A nitrogen dopant on a tellurium site in Zn₂TeSe (P4̄m2, no. 115) (in the growth that favours it most) was studied in ML-r2SCAN+rVV10 with HSE06 band edges (remark: further charges may be stable), where its energy of formation for net charge -1 with the electron chemical potential at the VBM equals 2.48 eV.